Mg5Ti2MnIr3 (space group P-6m2), neutral Mn vacancy, Mn-rich chemical potentials; ML-r2SCAN; defect formation energy: 0.62 eV
TiN (titanium nitride) (space group Fm-3m), neutral Ti vacancy, Ti-rich chemical potentials; ML-r2SCAN; defect formation energy: 2.93 eV
AgCu2TeO6 (space group C2/c), neutral Ag vacancy, Ag-rich chemical potentials; ML-r2SCAN; defect formation energy: 1.87 eV
Rb3TlTe2MoS3 (space group C2/c), neutral Te vacancy, Te-rich chemical potentials; ML-r2SCAN+rVV10; defect formation energy: 1.87 eV
Ge2MoO6 (space group P42/mnm), neutral O vacancy, O-rich chemical potentials; ML-r2SCAN+U; defect formation energy: 4.86 eV
WCo3B2 (space group R-3m), neutral Co vacancy, Co-rich chemical potentials; ML-r2SCAN; defect formation energy: 2.00 eV
KAlAs2S5 (space group P1), neutral As vacancy, As-rich chemical potentials; ML-r2SCAN; defect formation energy: 1.66 eV
SrB6 (strontium hexaboride) (space group Pm-3m), neutral B vacancy, B-rich chemical potentials; ML-r2SCAN; defect formation energy: 4.94 eV